At the ML-hybrid DFT (HSE06) level, orthorhombic Rb$_{2}$SrBr$_{4}$ (space group #64) shows an estimated band gap of 5.36 eV.
According to ML-DFT (r2SCAN), hexagonal La$_{2}$PtSn$_{3}$ (space group #191) has a shear modulus of 36.7 GPa.
At the ML-r2SCAN+rVV10 with HSE06 band edges level, the MgCl$_{2}$(0001)/Nb$_{2}$Se$_{9}$(001) interface shows a valence offset (film less substrate) of -3.20 eV.
At the ML-r2SCAN+rVV10 level, CoSi$_{2}$(110) on top of Al$_{4}$C$_{3}$(0001) (remark: this method failed a lab check) shows a work of separation of 1.18 J/m².